Machine-learning estimates, not calculations

| formula | system | method | remark | result |
|---|---|---|---|---|
| monoclinic ZrO2 | sulfur at an oxygen site beside indium on the zirconium site | ML-predicted HSE06 | shallow levels aren't counted | E(+3/+1) − E_VBM 1.7 eV |
| hafnon (HfSiO4) | F on O's site next to Na on Si's site | ML-estimated HSE06 | shallow levels aren't counted | +2/+1 charge-state transition energy above the VBM 0.69 eV |
| wurtzite GaN | Ge_Ga-Re_Ga pair | ML-estimated HSE06 | shallow levels aren't counted | location of ε(+2/+1) above the valence band edge 2.09 eV |
| monoclinic HfO2 | complex of Lu on the Hf site and Te on the O site | estimated HSE06 | shallow levels aren't counted | +5/+3 level, VBM-referenced 1.13 eV |